## InₓGa₁₋ₓAs (x = 0.875)/CdₓMg₁₋ₓS (x = 0.625) interface, (001) orientation, at the in-plane lattice constant of InP
ML-HSE06 + spin-orbit coupling results
remark: this method failed a lab check
hole barrier from the first layer into the second: 1.73 eV

## Al0.75Ga0.25As0.8125P0.1875/Al0.0625Ga0.9375As0.125P0.875 on GaAs(001)
ML-HSE06 + spin-orbit coupling results
remark: this method failed a lab check
hole barrier from the first layer into the second: -0.22 eV

## Zn₀.₄₃₇₅Mg₀.₅₆₂₅S₀.₀₆₂₅Se₀.₉₃₇₅/InₓAl₁₋ₓP (x = 0.5) interface, (001) orientation, at the in-plane lattice constant of GaAs
ML-HSE06 + spin-orbit coupling results
remark: this method failed a lab check
hole barrier from the first layer into the second: -0.66 eV

## HgₓMg₁₋ₓTe (x = 0.6875)/Cd₀.₃₇₅Mg₀.₆₂₅S₀.₁₂₅Se₀.₈₇₅ interface, (001) orientation, at the in-plane lattice constant of CdTe
ML-HSE06 + spin-orbit coupling results
remark: this method failed a lab check
hole barrier from the first layer into the second: 1.00 eV

## In0.375Ga0.625As/Ge on InP(001)
ML-HSE06 + spin-orbit coupling results
remark: this method failed a lab check
hole barrier from the first layer into the second: -0.58 eV

## InAs₁₋ₓPₓ (x = 0.5625)/MgSe interface, (001) orientation, at the in-plane lattice constant of InP
ML-HSE06 + spin-orbit coupling results
remark: this method failed a lab check
hole barrier from the first layer into the second: 1.64 eV

## Hg0.125Mg0.875Se/Al0.0625Ga0.9375As0.4375Sb0.5625 on InP(001)
ML-HSE06 + spin-orbit coupling results
remark: this method failed a lab check
hole barrier from the first layer into the second: -1.87 eV

## InₓAl₁₋ₓP (x = 0.3125)/Al₀.₆₂₅Ga₀.₃₇₅As₀.₅P₀.₅ interface, (110) orientation, at the in-plane lattice constant of GaAs
ML-HSE06 + spin-orbit coupling results
remark: this method failed a lab check
hole barrier from the first layer into the second: -0.30 eV

## InAs₁₋ₓPₓ (x = 0.25)/In₀.₃₇₅Al₀.₆₂₅As₀.₃₇₅Sb₀.₆₂₅ interface, (001) orientation, at the in-plane lattice constant of InP
ML-HSE06 + spin-orbit coupling results
remark: this method failed a lab check
hole barrier from the first layer into the second: -0.42 eV

## In₀.₁₂₅Al₀.₂₅Ga₀.₆₂₅As₀.₂₅P₀.₂₅Sb₀.₅/Zn₀.₇₅Cd₀.₂₅S₀.₄₃₇₅Te₀.₅₆₂₅ interface, (001) orientation, at the in-plane lattice constant of GaAs₀.₁₂₅Sb₀.₈₇₅
ML-HSE06 + spin-orbit coupling results
remark: this method failed a lab check
hole barrier from the first layer into the second: 0.64 eV

## Si₁₋ₓGeₓ (x = 0.53125)/Si₁₋ₓGeₓ (x = 0.59375) interface, (110) orientation, at the in-plane lattice constant of Ge
ML-HSE06 + spin-orbit coupling results
remark: this method failed a lab check
hole barrier from the first layer into the second: -0.03 eV

## In₀.₁₈₇₅Ga₀.₈₁₂₅As₀.₆₈₇₅Sb₀.₃₁₂₅/InₓGa₁₋ₓP (x = 0.8125) interface, (001) orientation, at the in-plane lattice constant of InP
ML-HSE06 + spin-orbit coupling results
remark: this method failed a lab check
hole barrier from the first layer into the second: 0.68 eV

## Zn0.4375Cd0.5625S/Ge0.90625Sn0.09375 on Si0.875Ge0.125(001)
ML-HSE06 + spin-orbit coupling results
remark: this method failed a lab check
hole barrier from the first layer into the second: -2.20 eV

## In₀.₄₃₇₅Al₀.₁₈₇₅Ga₀.₃₇₅As/GaAs₀.₃₇₅P₀.₅₆₂₅Sb₀.₀₆₂₅ interface, (001) orientation, at the in-plane lattice constant of GaAs
ML-HSE06 + spin-orbit coupling results
remark: this method failed a lab check
hole barrier from the first layer into the second: 0.12 eV

## MgₓZn₁₋ₓO (x = 0.3125)/GaN interface, (0001) orientation, at the in-plane lattice constant of Mg₀.₂₅Zn₀.₇₅O
ML-HSE06 + spin-orbit coupling results
remark: this method failed a lab check
hole barrier from the first layer into the second: -0.26 eV

## Hg₀.₃₁₂₅Mg₀.₆₈₇₅S₀.₆₂₅Te₀.₃₇₅/InₓGa₁₋ₓSb (x = 0.4375) interface, (001) orientation, at the in-plane lattice constant of InAs
ML-HSE06 + spin-orbit coupling results
remark: this method failed a lab check
hole barrier from the first layer into the second: -1.42 eV